Surrogate-model predictions

When migration of interstitial Cr in SnO (space group P4/nmm) (tetragonal, charge +3) is calculated with ML-r2SCAN, the migration barrier is 0.99 eV.